Estimated by a model fitted to DFT

At the estimated HSE06 level, the nearest-neighbour configuration of interstitial Li and W on the Hf sublattice in monoclinic HfO2 (remark: shallow levels aren't counted) shows a +1/0 charge-state transition energy above the VBM of 4.51 eV.
According to surrogate HSE06, the Sr_Si-Co_i complex in zircon, ZrSiO4 (remark: shallow levels aren't counted) has a ε(+2/+1) above the valence band maximum of 1.03 eV.